compound, space group, system, functional, result
Rh-Be-Al compound Rh4Be3Al, "Im-3m, #229", (1 0 0) surface, ML-DFT (r2SCAN), work function 4.26 eV
cesium tin uranium sulfide CsSnUS3, "Cmcm, #63", "(1 0 1) surface, from the bulk band edges", ML-r2SCAN+rVV10, IP 3.89 eV
Y12Mn4Si20Au21, "C2/m, #12", -, ML-DFT (r2SCAN), ωp 2.25 eV
ZrSiTe/monolayer ZrS2 junction, -, -, ML-r2SCAN+rVV10, unrelaxed work of separation W_sep 0.26 J m⁻²